ML-r2SCAN meta-GGA gives Ba3Ta4SO16 (Pmn21, orthorhombic) an estimated band gap of 3.44 eV.
ML-r2SCAN+rVV10 gives Au(001) on ZrSi(210) (FeB structure) (remark: this method failed a lab check) a work of separation of 2.78 J/m².
ML-r2SCAN and HSE06 predicts that BeCN2 (Cc, monoclinic) has an electronic permittivity of 3.81.
ML-r2SCAN+U predicts that Ni3IrO5 (Pca21, orthorhombic) has an estimated band gap of 0.00 eV.